At the ML-r2SCAN+rVV10 with HSE06 band edges level, a cubic HfW2(100)/spinel Co3O4(110) Schottky contact (remark: this method failed a lab check) shows a hole barrier of 2.0 eV.

At the ML-r2SCAN+rVV10 with HSE06 band edges level, Pm-3m MgPd(110) on P-3m1 HfSe2(0001) (remark: this method failed a lab check) shows a hole barrier of 0.9 eV.

According to ML-r2SCAN+rVV10 with HSE06 band edges, a TaN(10-11) (P-62m)/tetragonal Sr2TiO4(001) Schottky contact (remark: this method failed a lab check) has a hole barrier of 3.5 eV.

According to ML-r2SCAN+rVV10 with HSE06 band edges, a hexagonal TaB2(10-12)/trirutile MgSb2O6(100) Schottky contact (remark: this method failed a lab check) has a hole barrier of 3.4 eV.

At the ML-r2SCAN+rVV10 with HSE06 band edges level, I41/amd YSi2(001) on Pmna PdP2O6(010) (remark: this method failed a lab check) shows a hole barrier of 2.1 eV.

According to ML-r2SCAN+rVV10 with HSE06 band edges, a rutile RuO2(101)/orthorhombic PbZrO3(100) Schottky contact (remark: this method failed a lab check) has a hole barrier of 1.2 eV.

At the ML-r2SCAN+rVV10 with HSE06 band edges level, a fcc Cu(111)/α-BiTaO4(100) Schottky contact, coincidence cell 2 (remark: this method failed a lab check) shows a hole barrier of 3.0 eV.

At the ML-r2SCAN+rVV10 with HSE06 band edges level, a perovskite Ti3AlC(100)/tetragonal BaHfN2(001) Schottky contact (remark: this method failed a lab check) shows a hole barrier of 2.0 eV.